Estimates for ideal, clean interfaces

Formula	Functional	Remark	Result
calcium stannate (01-12) (R-3)/MgPdF₆ (01-12) (R-3) junction	ML-r2SCAN+rVV10	-	ideal work of separation (W_sep) 0.68 J/m^2
molybdenum dioxide (−101) (tugarinovite type)–platinum (001) interface	ML-r2SCAN+rVV10	this method has passed no lab check, and failed one on pairs that react	separation work 1.68 J/m^2
Ti₈C₅ (01-12) (R-3m)/germanium (100) (Fd-3m) junction	ML-r2SCAN+rVV10	this method failed a lab check: work of separation	ideal work of separation (W_sep) 2.62 J/m^2
cobalt (100) (Fm-3m)/zinc telluride (100) (F-43m) junction	ML-r2SCAN+rVV10	this method failed a lab check: work of separation	ideal work of separation (W_sep) 1.56 J/m^2
Pbcn Mo2C(101) on Fd-3m PrMg2(111)	ML-r2SCAN+rVV10	-	ideal work of separation (W_sep) 3.36 J/m^2
tantalum dioxide (101) (P4₂/mnm)/ditantalum silicide (112) (I4/mcm) junction	ML-r2SCAN+rVV10	-	ideal work of separation (W_sep) 3.35 J/m^2
HoMg (100) (Pm-3m)/terbium oxytelluride (102) (I4/mmm) junction	ML-r2SCAN+rVV10	this method failed a lab check: work of separation	ideal work of separation (W_sep) 1.74 J/m^2
Cu₃Al (100) (Pmmn)/triiron silicide (110) (Fm-3m) junction	ML-r2SCAN+rVV10	-	ideal work of separation (W_sep) 3.3 J/m^2
niobium nitride (10-12) (P-6m2)/TmIn₃ (100) (Pm-3m) junction	ML-r2SCAN+rVV10	-	ideal work of separation (W_sep) 3.04 J/m^2
P4/mmm Sr2Nb5O9(001) on Fm-3m KH(100)	ML-r2SCAN+rVV10	this method failed a lab check: work of separation	ideal work of separation (W_sep) 1.76 J/m^2
Pbcn MgTe2O5(001) on F-43m CuI(110)	ML-r2SCAN+rVV10	-	ideal work of separation (W_sep) 0.26 J/m^2
HgIn (10-14) (R-3m)/potassium cuprate(III) (110) (Cmcm) junction	ML-r2SCAN+rVV10	this method failed a lab check: work of separation	ideal work of separation (W_sep) 0.82 J/m^2
CoPt (100) (P4/mmm)/TaRu (110) (P4/mmm) junction	ML-r2SCAN+rVV10	-	ideal work of separation (W_sep) 5.06 J/m^2
Bi₃Se₄ (0001) (R-3m)/Ti₂GaN (0001) (P6₃/mmc) junction	ML-r2SCAN+rVV10	-	ideal work of separation (W_sep) 3.52 J/m^2
tantalum nitride (11-20) (P-6m2)/molybdenum monocarbide (11-20) (P-6m2) junction	ML-r2SCAN+rVV10	-	ideal work of separation (W_sep) 7.23 J/m^2
gallium nitride (111)B (F-43m)/lithium peroxide (0001) (P6₃/mmc) junction	ML-r2SCAN+rVV10	-	ideal work of separation (W_sep) 2.24 J/m^2